Surrogate-model predictions

Compound	System	Theory	Result
α-quartz SiO2	Sn atom occupying a Si site paired with a C_i interstitial	ML-estimated HSE06	charge-conserving binding energy for Sn_Si(0) + C_i(+2) → Sn_Si–C_i(+2) 0.73 eV
Hf0.5Zr0.5O2 in hafnia's polar orthorhombic form, with Hf and Zr in alternate (001) planes	Fe on Hf's site next to interstitial O	ML-HSE06	defect-pair binding energy for Fe_Hf(-2) + O_i(-2) → Fe_Hf–O_i(-4) -0.05 eV